Rough figures, taken from calculations and perturbed at random

zincblende gallium monophosphide, C hopping between interstitial positions, charge state 0; approximate r2SCAN; migration barrier for 3D percolation 0.63 eV
rhombohedral yttrium oxide fluoride, diffusion of the Ca_Y-V_Y complex, charge state -4; approximate r2SCAN (remark: The guest and the vacancy have formal charges of one sign, so they may repel, and be kept together only by the definition); migration barrier within the (0 0 1) plane 3.11 eV
rutile tin(IV) oxide, Br hopping between interstitial positions, charge state +1; approximate r2SCAN; E_m along [0 0 1] 0.11 eV
bulk 2H-tungsten(IV) sulfide, Fe hopping between interstitial positions, charge state +1, unpaired electrons: 3; approximate r2SCAN; migration barrier within the (0 0 1) plane 0.69 eV
Si (space group Fd-3m), H migration by the interstitial mechanism, diamond-cubic, charge -1; approximate HSE06; migration barrier for 3D percolation 0.35 eV
fcc copper, B hopping between interstitial positions; approximate r2SCAN; migration barrier for 3D percolation 1.31 eV
zircon-type hafnium(IV) silicate, diffusion of the F_O-V_O complex, charge state +1; approximate HSE06; migration barrier for 3D percolation 4.6 eV
AlAs (space group F-43m), B migration by the interstitial mechanism, zinc-blende, charge +1; approximate HSE06; migration barrier for 3D percolation 0.3 eV